ML estimates for materials that may not exist.

monoclinic CuMoO$_4$ [No. 13], Mo self-interstitial
functional: ML-r²SCAN with HSE06 band edges
remark: further charges may be stable
transition level above valence band (+1/0): 2.53 eV

Al$_{0.875}$In$_{0.125}$As/In$_{0.75}$Al$_{0.25}$As$_{0.0625}$P$_{0.9375}$ heterostructure, (001) orientation, at the in-plane lattice constant of Si
functional: ML-HSE06 + spin-orbit coupling
remark: this method failed a lab check
hole barrier from the first layer into the second: 0.07 eV

tetragonal Hf$_2$N$_3$V$_4$ [No. 136], (102)-oriented surface
functional: ML-DFT-r2SCAN
work function: 3.65 eV

KAs(001)/CaCN$_2$(01$\bar{1}$2) interface
functional: ML-r²SCAN+rVV10
remark: this method failed a lab check
work of separation: 0.29 J/m²

a-SiO$_2$/Y$_3$Au interface
functional: ML-DFT-r2SCAN
remark: a learned potential made the glass
unrelaxed work of separation: 3.18 J/m²

orthorhombic In$_2$PbS$_4$ [No. 63]
functional: ML-DFT-r2SCAN
remark: without LO-TO splitting
highest zone-center phonon: 319 cm-1

ZnTe/Al$_{0.375}$Ga$_{0.625}$As$_{0.375}$Sb$_{0.625}$ heterostructure, (001) orientation, at the in-plane lattice constant of InP
functional: ML-HSE06 + spin-orbit coupling
remark: this method failed a lab check
electron barrier from the first layer into the second: -0.47 eV

NdMoO4Br [P-1], Mn on Mo's site
functional: ML-DFT-HSE06
remark: further charges may be stable; 4f levels left out
transition level above valence band (0/-1): 0.69 eV

IrGaP [P21/c]
functional: ML-DFT-r2SCAN
shear modulus: 85 GPa

amorphous Si51Ti27Mg19B3 oxynitride with 24% N
functional: ML-r²SCAN+rVV10
remark: a learned potential made the glass
Young's modulus: 115 GPa

cubic MgNa$_4$O$_6$W [No. 201]
functional: ML-r²SCAN+rVV10
electron effective mass: 2.32 m_e

amorphous Co81Fe10Y9
functional: ML-DFT-r2SCAN
remark: a learned potential made the glass; the modulus is about 15% above a fully relaxed glass's
Young's modulus: 128 GPa

cubic InNbPt [No. 216], at T = 300 K
functional: ML-r²SCAN+rVV10
isotopically pure lattice thermal conductivity: 18.0 W/(m K)

Y$_2$O$_3$(110)/ScNiSb(110) interface, lattice match 3
functional: ML-r²SCAN+rVV10
remark: this method failed a lab check
work of separation: 1.31 J/m²

monoclinic Na$_2$O$_3$Zr [No. 12], (10$\bar{1}$)-oriented surface
functional: ML-DFT-r2SCAN
ionization potential: 5.11 eV

orthorhombic CdNOSb [No. 29]
functional: ML-DFT-HSE06
electronic permittivity: 5.54